Estimates from a network trained on simulations for possibly hypothetical materials (not simulated directly)

ML-DFT (r2SCAN) run on La6Au5Zn in Cmmm finished: ρ0 × λ = 15.2 ×10⁻¹⁶ Ω m²